These calculated values have been blurred a little, so none is exact.

For the interface between crystalline TaTi and a-Al2O3, interfacial oxygen 7 nm⁻² (remark: a learned potential made the glass), the rigid work of separation expected from approximate r2SCAN meta-GGA is about 2.12 J/m^2.
In the approximate r2SCAN+rVV10 with HSE06 band edges description of Fm-3m RbF(100) on I4mm BaSrTi2O6(110) [perovskite (100)], the electron barrier from BaSrTi2O6 into RbF is about 1.9 eV.
For reference, the approximate r2SCAN with HSE06 band edges hole injection barrier for TiSi2 on Ga2AsP(001) (remark: this method failed a lab check: a barrier's change between two contacts on one III–V crystal; this method failed a lab check: a barrier's change between two nitrides or other such compounds on Si or Ge) is about 0.8 eV.
When tin incorporated on aluminum, gallium or indium sites at the interface between In0.5Al0.5P and the In0.5Ga0.5P(001) substrate (1.55×10¹⁴ per cm²) is treated with approximate HSE06 hybrid DFT, the dopant energy at the interface relative to that in bulk In0.5Al0.5P is about 0.0 eV.
For the pair binding energy (Fermi level in the middle of the gap, > 0 is attractive) for Se on S's site next to W on Mo's site in 2H-MoS2 (P63/mmc), the approximate HSE06 hybrid DFT value is -0.4 eV.
The approximate r2SCAN meta-GGA value of the migration barrier in the (0 0 1) plane for Cr migration by the interstitial mechanism in SiC (P63mc, 4H, charge +1, unpaired electrons: 1) (remark: If the spin changes on the way, to 3 unpaired electrons, the barrier in r2SCAN could be as low as 3.01 eV; If the spin changes on the way, to 3 unpaired electrons, the barrier in HSE06 could be as low as 3.01 eV; If the spin changes on the way, to 5 unpaired electrons, the barrier in r2SCAN in the smaller cell could be as low as 3.12 eV) is about 3.88 eV.
Density functional theory with approximate PBE0 puts the pair binding energy ((As_Si–C_O)^-3 formed from As_Si^-1 + C_O^-2, > 0 is attractive) for As on Si's site next to C on O's site in alpha-quartz SiO2 (P3221) (remark: As_Si–C_O(-3) has rearranged away from the named sites; the host may rearrange around As_Si–C_O(-3); As_Si–C_O(-3) may not be converged; As_Si–C_O can rearrange into a lower defect) at -0.4 eV.
